Values estimated by a neural network for known or invented materials

[ML-r²SCAN+D3] amorphous As23Ge25Si18Te24S10 (remark: a learned potential made the glass): formation energy = 0.0 eV/atom
[ML-r²SCAN+rVV10] Au8GeS6 in Pna21, no. 33: r2SCAN-BTE orientationally averaged lattice thermal conductivity at 300 K in the isotopically pure limit = 0.7 W/mK
[ML-r²SCAN] Co4Cu3La2SiSr6 in Fdd2, no. 43, (111) slab: work function = 2.5 eV
[ML-r²SCAN] Co12GeZn3 in R-3m, no. 166: predicted E_gap = 0.0 eV
[ML-r²SCAN] I4La3O4Sc in Pmm2, no. 25: K0 = 26 GPa
[ML-r²SCAN+rVV10] rhombohedral SrSn2As2 (0001)/monoclinic GdNbO4 (010) interface (remark: this method failed a lab check): interfacial work of separation = 0.3 J/m^2
[ML-r²SCAN] BiPtSbO6 in P-31c: K0 = 153 GPa
[ML-r²SCAN] Ga2MgO6Sn in R3, no. 146: hole mass = 4 mₑ
[ML-PBEsol+SOC] B2La3 in Amm2, no. 38: room-temperature resistivity = 141 μΩ cm
[ML-r²SCAN] Gd2O3 in P21/m, no. 11, (001) slab: E_vac − E_VBM = 6.0 eV
[ML-HSE] Rb2GeCr2Te6 in C2/m: predicted E_gap = 0.5 eV
[ML-r²SCAN] crystalline TaYN2 on amorphous ZrO2 (remark: a learned potential made the glass): work of separation W_sep without relaxation = 2.5 J/m^2
[ML-r²SCAN+rVV10 with HSE06 band edges] cubic Y2Ti2O7 (110) covered by cubic ZnTe (110): valence band lineup (ZnTe measured from Y2Ti2O7) = 2.8 eV
[ML-r²SCAN] OsRh on amorphous Al2O3 (remark: a learned potential made the glass): work of separation W_sep without relaxation = 1.5 J/m^2
[ML-r²SCAN] Gd7O24Zr11 in P1, no. 1: K0 = 154 GPa
[ML-r²SCAN] Ti3Pt5 in Ibam, neutral Pt vacancy, Pt-rich: E_form = 2.1 eV